Estimated by a model fitted to DFT

{"formula": "alpha-Al2O3", "case": "substitutional Mg on the Al site neighboring vanadium at an interstitial site", "xc": "ML-predicted HSE06", "pairing energy ((Mg_Al–vanadium_i) (q = +2) from Mg_Al (q = -1) + vanadium_i (q = +3), positive means attraction) [eV]": 1.68}
{"formula": "bixbyite Y2O3", "case": "Cl_i-Li_i complex", "xc": "ML-predicted HSE06", "binding energy associated with Cl_i(+1) + Li_i(+1) → Cl_i–Li_i(+2) [eV]": -0.02}
{"formula": "β-Ga2O3", "case": "Nb-on-Ga substitution with C at an interstitial site as its nearest neighbour", "xc": "surrogate HSE06", "complex binding energy for total charge +1 [eV]": 0.63}
{"formula": "4H-SiC", "case": "single H interstitial and Sn occupying one C site on neighbouring sites", "xc": "ML-HSE06", "binding energy of the complex formed via Sn_C(0) + H_i(-1) → Sn_C–H_i(-1) [eV]": 0.28}
{"formula": "wurtzite GaN", "sg": "P63mc", "case": "complex of a Na_Ga substitution and a Sc atom occupying a Ga site", "xc": "ML-predicted HSE06", "defect-pair binding energy for Na_Ga(+1) + Sc_Ga(0) → Na_Ga–Sc_Ga(+1) [eV]": 0.06}
{"formula": "InGaZnO4", "sg": "P2/m", "case": "1NN complex of a single Ge atom replacing Zn with Y occupying one Ga site, an ordered alloy", "xc": "ML-HSE06", "energy lowering upon pairing, Ge_Zn(+2) + Y_Ga(0) → Ge_Zn–Y_Ga(+2) [eV]": 0.08}
{"formula": "C", "sg": "Fd-3m", "case": "P on C's site next to interstitial Na", "xc": "ML-predicted HSE06", "energy lowering upon pairing, P_C(0) + Na_i(+1) + e⁻ → P_C–Na_i(0) [eV]": 1.39}
{"formula": "rock-salt MgO", "case": "nearest-neighbor pair of a Sn_Mg substitution and Li at a Mg site", "xc": "ML-predicted HSE06", "binding energy (positive if they attract) (Li_Mg(-1) + Sn_Mg(0) → Li_Mg–Sn_Mg(-1)) [eV]": 0.18}
{"formula": "bulk hexagonal BN", "case": "complex of the V_B defect and N substituting for B at nearest-neighbour separation", "xc": "estimated HSE06", "energy gain upon N_B(0) + v_B(-1) → N_B–v_B(-1) [eV]": 1.8}
{"formula": "alpha-quartz SiO2", "sg": "P3221", "case": "nearest-neighbour configuration of an empty Si lattice site and an extra Na atom between lattice sites", "xc": "ML-estimated HSE06", "fixed-charge binding energy (q = +1) [eV]": 0.27}
{"formula": "Hf0.5Zr0.5O2 in hafnia's polar orthorhombic form, with Hf and Zr in alternate (001) planes", "case": "1NN complex of Zn at a site normally held by Hf with a vacancy on the Hf sublattice", "xc": "surrogate HSE06", "fixed-charge binding energy for Zn_Hf(-2) + v_Hf(0) → Zn_Hf–v_Hf(-2) [eV]": 0.8}
{"formula": "wurtzite AlN", "case": "nearest-neighbor pair of a Mn atom occupying an Al site and a C atom occupying a N site", "xc": "ML-predicted HSE06", "binding energy of the -2 complex [eV]": -0.81}
{"formula": "monoclinic ZrO2", "sg": "P21/c", "case": "substitutional indium on the zirconium sublattice paired with an extra, interstitial chlorine atom", "xc": "ML-predicted HSE06", "stabilization energy of the pair in In_Zr(-1) + Cl_i(-1) → In_Zr–Cl_i(-2) [eV]": 0.2}
{"formula": "diamond-cubic Ge", "sg": "Fd-3m", "case": "Nb substituting for Ge next to the Ge vacancy", "xc": "ML-predicted HSE06", "association energy for Nb_Ge(+1) + v_Ge(-3) → Nb_Ge–v_Ge(-2) [eV]": 1.86}
{"formula": "m-HfO2", "case": "nearest-neighbor pair of a Li atom at an interstitial site and W on the Hf site", "xc": "ML-estimated HSE06", "binding energy (positive if they attract) (W_Hf(+1) + Li_i(+1) → W_Hf–Li_i(+2)) [eV]": -0.05}
{"formula": "zinc-blende GaAs", "sg": "F-43m", "case": "Ga_As-Sb_Ga complex", "xc": "ML-HSE06", "neutral complex dissociation energy [eV]": 3.39}
{"formula": "2H-WSe2", "sg": "P63/mmc", "case": "Mo substituting for W in the first coordination shell of a single Mg atom replacing W", "xc": "ML-HSE06", "defect-pair binding energy for Mg_W(0) + Mo_W(0) → Mg_W–Mo_W(0) [eV]": 0.07}
{"formula": "zircon-type HfSiO4", "case": "Zn on the Hf sublattice and a vacancy left by a missing Si atom on neighbouring sites", "xc": "ML-predicted HSE06", "neutral-state association energy [eV]": 1.39}
{"formula": "zinc-blende ZnS", "case": "Ca on Zn's site next to Se on S's site", "xc": "estimated HSE06", "binding energy (positive if they attract) (Ca_Zn(0) + Se_S(0) → Ca_Zn–Se_S(0)) [eV]": 0.01}
{"formula": "ceria (CeO2)", "case": "Zn atom occupying a Ce site paired with interstitial Li", "xc": "ML-HSE06", "binding energy for all-neutral constituents [eV]": 3.52}
{"formula": "zinc-blende ZnSe", "sg": "F-43m", "case": "complex of substitutional Li on the Zn sublattice and a Na_i interstitial", "xc": "surrogate HSE06", "binding energy of the complex formed via Li_Zn(-1) + Na_i(+1) → Li_Zn–Na_i(0) [eV]": 0.58}
{"formula": "hexagonal La2O3", "case": "S_O-Fe_i complex", "xc": "ML-estimated HSE06", "fixed-charge binding energy for S_O(+4) + Fe_i(+4) → S_O–Fe_i(+8) [eV]": -1.58}
{"formula": "rhombohedral perovskite LaAlO3", "case": "Sc on La's site next to interstitial Cl", "xc": "estimated HSE06", "neutral binding energy [eV]": 0.64}
{"formula": "diamond cubic Si", "sg": "Fd-3m", "case": "one Li atom in an interstitial position next to a single C interstitial", "xc": "estimated HSE06", "binding energy when E_F lies at the valence band's top [eV]": 0.38}
{"formula": "3C-GaP", "case": "Fe on Ga's site next to K on Ga's site", "xc": "ML-HSE06", "binding energy of the complex formed via Fe_Ga(0) + K_Ga(0) → Fe_Ga–K_Ga(0) [eV]": 0.49}
{"formula": "Si2N2O", "sg": "Cmc21", "case": "Ni interstitial beside a N atom occupying an O site", "xc": "surrogate HSE06", "binding energy of the 0 complex [eV]": 1.65}
{"formula": "B4 ZnO", "case": "Ge occupying one Zn site next to Fe occupying one Zn site", "xc": "ML-HSE06", "binding energy (positive if they attract) (Fe_Zn(0) + Ge_Zn(+1) → Fe_Zn–Ge_Zn(+1)) [eV]": 0.13}
{"formula": "zircon, ZrSiO4", "case": "P-on-Si substitution in the first coordination shell of one Li atom in an interstitial position", "xc": "estimated HSE06", "energy gain upon P_Si(-1) + Li_i(+1) → P_Si–Li_i(0) [eV]": 1.21}
{"formula": "2H-WS2", "sg": "P63/mmc", "case": "Ga occupying one S site with Ga on the W sublattice as its nearest neighbour", "xc": "ML-estimated HSE06", "energy released by the reaction Ga_S(0) + Ga_W(-2) → Ga_S–Ga_W(-2) [eV]": 1.24}
{"formula": "2H-MoS2", "sg": "P63/mmc", "case": "O at a site normally held by S as a nearest neighbour of Sc at a site normally held by Mo", "xc": "surrogate HSE06", "energy lowering upon pairing, O_S(0) + Sc_Mo(-1) → O_S–Sc_Mo(-1) [eV]": 0.62}
{"formula": "tetragonal SrTiO3", "case": "nearest-neighbour configuration of a single Ca atom replacing Ti and Fe substituting for Sr", "xc": "estimated HSE06", "neutral binding energy [eV]": 1.08}
{"formula": "cubic In2O3", "case": "nearest-neighbour pair of Se on the O sublattice and Nb at a site normally held by In", "xc": "ML-predicted HSE06", "binding energy (positive if they attract) (Nb_In(+2) + Se_O(+6) → Nb_In–Se_O(+8)) [eV]": -2.66}